Estimates, from a fitted model

# ML-estimated highest Γ-point phonon frequency [cm⁻¹]; ML-estimated bulk modulus [gigapascals]; ML-estimated modulus of rigidity [gigapascals]; ML-estimated Young's modulus [GPa]
calcium monophosphide (CaP): 417 58 34 83
PGeCBr3: 1041 9.8 5.9 14.9
Pb2SeBr2: 142 27.8 12 30.7
Bi2CsIO6: 735 38.1 19 48.2
H2N3S2: 2979 10.9 6.6 17.0
Pt9Ca7O25: 625 132 53 142
NiSrI4: 210 17.8 8 22.1
NbNa0.99H0.01Ge3O9: 1013 64 36 93